Surrogate-model predictions for materials that may not exist (not calculations)

EuSi<sub>2</sub>/SiGe(110) Schottky junction by ML-r2SCAN with HSE06 band edges (remark: this method failed a lab check) => n-SBH 0.81 eV
monoclinic Na<sub>3</sub>Pb<sub>2</sub>NpO<sub>6</sub> (C2/m) by ML-HSE06 => estimated E<sub>gap</sub> 2.52 eV
Ge–As–Te glass (65 at.% Ge, 2 at.% As and 33 at.% Te) by ML-r2SCAN with HSE06's shift (remark: a learned potential made the glass; this method failed a lab check) => estimated band gap energy by the Tauc method 0.33 eV
In0.25Ga0.75As/In0.25Al0.75As on In0.5625Al0.4375P(001) by ML-HSE06 with spin–orbit coupling (remark: this method failed a lab check) => electron barrier from In<sub>0.25</sub>Ga<sub>0.75</sub>As into In<sub>0.25</sub>Al<sub>0.75</sub>As 0.55 eV
orthorhombic Ti<sub>3</sub>MoN<sub>5</sub> (I222), (0 0 1) slab by ML-r2SCAN => electron work function 3.55 eV
monoclinic ordered La<sub>3</sub>In<sub>0.875</sub>Ga<sub>0.125</sub>O<sub>6</sub> (Cm) by ML-r2SCAN => high-frequency dielectric constant 4.10
hexagonal ordered SrHo<sub>2</sub>Al<sub>0.5</sub>Ga<sub>0.5</sub>Te<sub>5</sub> (P6<sub>3</sub>mc) by ML-r2SCAN+rVV10 (remark: 4f levels left out) => estimated E<sub>gap</sub> 0.80 eV
AgMgCl3 (R-3), (0001) surface by ML-r2SCAN+rVV10 => valence band maximum below the vacuum level 7.22 eV
tetragonal La<sub>8</sub>PmLu<sub>7</sub>Se<sub>8</sub>O<sub>16</sub> (I4<sub>1</sub>/a) by ML-r2SCAN (remark: 4f levels left out) => estimated E<sub>gap</sub> 2.71 eV
Si3NiPd2O11 (P-1) by ML-HSE06 => estimated E<sub>gap</sub> 2.38 eV
monoclinic ZrAlGaS<sub>5</sub> (C2), temperature: 300 by ML-r2SCAN+rVV10 => mean κ<sub>lat</sub> at 300 K with no phonon–isotope scattering (r2SCAN phonon BTE) 4.3 W m⁻¹ K⁻¹
monoclinic BaAg<sub>3</sub>GaSe<sub>4</sub> (C2/m), (0 1 0) slab by ML-r2SCAN+rVV10 => valence band maximum below the vacuum level 5.27 eV